Learned estimates of DFT results for real and hypothetical materials

1. VCr3MgS8 in R3m, rhombohedral: ML-r2SCAN shifted to the HSE06 gap direct absorption at 589 nm 18.4 per μm
2. copper cobalt germanium sulfide in I-4, tetragonal: ML-r2SCAN shifted to the HSE06 gap direct absorption at 589 nm 8.0 per μm
3. SmTeO4F in P2_1/c, monoclinic: ML-r2SCAN shifted to the HSE06 gap direct absorption at 589 nm 0.0 per μm
4. AlScNiO4 in Pca2_1, orthorhombic: ML-r2SCAN shifted to the HSE06 gap direct absorption at 589 nm 0.0 per μm
5. Ge2PbSeS2O3 in P2_1/c, monoclinic: ML-r2SCAN+rVV10 shifted to the HSE06 gap direct absorption at 589 nm 0.0 per μm
6. Se10H11NO8Zn in P2_1, monoclinic: ML-r2SCAN+rVV10 shifted to the HSE06 gap direct absorption at 589 nm 0.0 per μm
7. NpCs3S4 in Cmmm, orthorhombic: ML-r2SCAN+rVV10 shifted to the HSE06 gap direct absorption at 589 nm 4.4 per μm
8. K5Na5H6Br4 in P2/m: ML-r2SCAN+rVV10 shifted to the HSE06 gap direct absorption at 589 nm 0.0 per μm
9. rubidium calcium hydride in Pnma, orthorhombic: ML-r2SCAN shifted to the HSE06 gap + spin-orbit coupling direct absorption at 589 nm 0.0 per μm
10. Hf3Ca4O10 in I4/mmm, tetragonal: ML-r2SCAN shifted to the HSE06 gap direct absorption at 589 nm 0.0 per μm
11. Sr2BaSb2As4S18 in P6_3/mcm, hexagonal: ML-r2SCAN shifted to the HSE06 gap direct absorption at 589 nm 0.1 per μm
12. FeY2La5N8 in P3_121, trigonal: ML-r2SCAN shifted to the HSE06 gap direct absorption at 589 nm 9.3 per μm
13. C8H12FNO4Se in P-1, triclinic: ML-r2SCAN+rVV10 shifted to the HSE06 gap direct absorption at 589 nm 0.0 per μm
14. BiNa2RbCl6 in R3, rhombohedral: ML-r2SCAN+rVV10 shifted to the HSE06 gap direct absorption at 589 nm 0.0 per μm
15. C8H8Cl3N3O4Se2 in P-1: ML-r2SCAN+rVV10 shifted to the HSE06 gap direct absorption at 589 nm 0.0 per μm
16. Rb2AuO2Br4 in C2/m: ML-r2SCAN+rVV10 shifted to the HSE06 gap direct absorption at 589 nm 0.8 per μm
17. VFeNi2O6 in R3, rhombohedral: ML-r2SCAN+U shifted to the HSE06 gap direct absorption at 589 nm 0.0 per μm
18. MnSr6O8 in Fm-3m, cubic: ML-r2SCAN+U shifted to the HSE06 gap direct absorption at 589 nm 0.0 per μm
19. yttrium oxyborate in R-3, rhombohedral: ML-r2SCAN shifted to the HSE06 gap direct absorption at 589 nm 0.0 per μm
20. ordered AgGa0.5In0.5Se2 in I-4, tetragonal: ML-r2SCAN shifted to the HSE06 gap direct absorption at 589 nm 6.7 per μm
21. LiCeNaS3 in R3, rhombohedral: ML-r2SCAN shifted to the HSE06 gap direct absorption at 589 nm 0.0 per μm
22. C15H18INO in P-1, triclinic: ML-r2SCAN+rVV10 shifted to the HSE06 gap direct absorption at 589 nm 0.0 per μm
23. C3H7CsBr8O4 in P-1, triclinic: ML-r2SCAN+rVV10 shifted to the HSE06 gap direct absorption at 589 nm 0.0 per μm
24. MnMg5O6 in C2/m, monoclinic: ML-r2SCAN+U shifted to the HSE06 gap direct absorption at 589 nm 0.0 per μm